NaLi2Ho3F12 in C2/c
functional: ML-r²SCAN
ε(0): 8.3

In–Si–S glass (5 at.% In, 81 at.% Si and 14 at.% S)
functional: ML-r2SCAN with HSE06's shift
remark: a learned potential made the glass; this method failed a lab check
predicted Tauc gap energy ET: 1.26 eV

Ba2ScSnO5F in P4mm
functional: ML-HSE06
heat of formation: -2.95 eV atom⁻¹

orthorhombic Sn2S3(001) covered by cubic CsCl(110)
functional: ML-r2SCAN+rVV10
remark: this method failed a lab check
ideal work of separation: 0.24 J m⁻²

Zr2PbO6 in Fdd2
functional: ML-r2SCAN+rVV10
predicted bandgap energy: 1.91 eV

Sb2TeSe2 in R3m, Sn on Sb's site, in the growth that favours it most
functional: ML-r2SCAN+rVV10 with HSE06 band edges
remark: further charges may be stable
defect formation energy at mid-gap: -0.05 eV

Bi2ZnCoO6 in R3
functional: ML-HSE06
predicted bandgap energy: 1.06 eV

MgCd3S4 in P-43m, Li on Cd's site
functional: an ML model of the study of a defect (r2SCAN+rVV10, against HSE06's band edges)
remark: further charges may be stable
E_form (mid-gap Fermi level, growth conditions favoring the defect): 0.43 eV

Ga–Ge–Se glass (48 at.% Ga, 9 at.% Ge and 43 at.% Se)
functional: ML-r2SCAN+rVV10
remark: a learned potential made the glass
Young's modulus of elasticity: 55 GPa

Mn2Zn2In7 in C2/m
functional: ML-r²SCAN
Drude plasma energy ħΩ_p: 3.97 eV

Sr9O2Cl4 in P-3c1, (0001) surface plane
functional: ML-r²SCAN
workfunction: 3.15 eV

Ge–Sb–Te glass (43 at.% Ge, 5 at.% Sb and 52 at.% Te)
functional: ML-r2SCAN+rVV10
remark: a learned potential made the glass
Young's modulus of elasticity: 27.8 GPa

MgS0.25Te0.75/Zn0.3125Mg0.6875Te on In0.75Al0.25As0.3125P0.125Sb0.5625(110)
functional: ML-HSE06 with spin–orbit coupling
remark: this method failed a lab check
conduction band discontinuity ΔEc (positive if higher in the second layer): 0.21 eV

c-BN(001) with a Ti2Pd overlayer
functional: ML-r²SCAN
γ_int: 2.29 J m⁻²

SiZrAlYON glass (26.6 at.% Si, 5 at.% Zr, 4.6 at.% Al, 2.3 at.% Y, 36.8 at.% O and 24.6 at.% N)
functional: ML-r²SCAN
remark: a learned potential made the glass
static k value: 9.1

GeTaON glass (33.8 at.% Ge, 2.2 at.% Ta, 46.1 at.% O and 17.9 at.% N)
functional: ML-r²SCAN
remark: a learned potential made the glass
energy of formation: -1.65 eV atom⁻¹

Ge–Si–Se glass (47 at.% Ge, 8 at.% Si and 45 at.% Se)
functional: ML-r²SCAN
remark: a learned potential made the glass
static k value: 18.1

Nb6FeSi in Pm-3, (211) surface plane
functional: ML-r²SCAN
surface energy: 2.34 J m⁻²

Mo3P in I-4
functional: ML-r²SCAN
bulk modulus B: 267 GPa

CuZn(110) on top of S-ended Ti2SC(0001) (211 MAX structure)
functional: ML-r2SCAN+rVV10
remark: this method failed a lab check
ideal work of separation: 1.63 J m⁻²

Al0.875Ga0.125As0.625P0.375/Si1−xGex (x = 0.5) heterostructure on a (001) GaAs substrate
functional: ML-HSE06 with spin–orbit coupling
remark: this method failed a lab check
conduction band discontinuity ΔEc (positive if higher in the second layer): -0.10 eV

Mo4GeBa3 in I4/mcm
functional: ML-r²SCAN
predicted bandgap energy: 0.00 eV

Si(111) with a Hf2Ni overlayer, with La segregated at the interface
functional: ML-r²SCAN
γ_int: -0.39 J m⁻²

NP in Cmc21
functional: ML-r²SCAN
ε∞ (r2SCAN): 6.04

1L WS2/RhTe2 interface
functional: ML-r2SCAN+rVV10 with HSE06 band edges
remark: this method failed a lab check
barrier height ΦBn: 1.12 eV

Cu on Ga2AsSb(001)
functional: ML-r²SCAN
γ_int: 0.95 J m⁻²

Cu2TiS3 in C2/m, V on Ti's site
functional: ML-HSE06
remark: further charges may be stable
trap level Et − Ev (+1/0): 0.01 eV

cubic BN(110) covered by trigonal CaMg2N2(0001), fit 2
functional: ML-r2SCAN+rVV10
remark: this method failed a lab check
ideal work of separation: 1.05 J m⁻²

Sc6Ti2GaO3 in C2/m
functional: ML-r²SCAN
predicted bandgap energy: 0.00 eV

Y2B9Pd12Rh in I4/m
functional: ML-r²SCAN
modulus of rigidity (G): 65 GPa

GdInI6 in C2
functional: ML-r²SCAN
heat of formation: -1.11 eV atom⁻¹

CaPt3O4 in Pm-3n, (110) surface plane
functional: ML-BEEF-vdW, on RPBE's structures
adsorption energy ΔE_O calculated with the BEEF-vdW functional: 1.22 eV